{"compound": "ScAsO4", "space_group": "I41/amd", "system": "Ni on Sc's site", "method": "ML-r2SCAN with HSE06 band edges", "remark": "further charges may be stable", "E(0/-) - E_VBM [eV]": 1.65}
{"compound": "ScTiVCu", "space_group": "No. 216", "method": "ML-r²SCAN", "estimated E_gap [eV]": 0.00}
{"compound": "CaHgMg2S4", "space_group": "No. 121", "method": "ML-r²SCAN", "high-frequency dielectric constant ε∞ (r2SCAN)": 4.52}
{"compound": "K2Na2BeP2", "space_group": "No. 166", "method": "ML-HSE06", "estimated E_gap [eV]": 1.83}
{"compound": "Ga(010)/single-layer arsenene contact", "method": "ML-r2SCAN+rVV10 with HSE06 band edges", "remark": "this method failed a lab check", "n-type Schottky barrier [eV]": 0.72}
{"compound": "Sr3Al4Zn2", "space_group": "No. 12", "method": "ML-r²SCAN", "bulk modulus B0 [GPa]": 42.3}
{"compound": "BL Pb3As2S6", "method": "ML-r2SCAN+rVV10", "remark": "this method failed a lab check", "interlayer separation energy [J/m^2]": 0.346}
{"compound": "K2PdF4", "space_group": "C2/m", "method": "ML-r²SCAN", "electronic part of the relative permittivity (εel)": 2.26}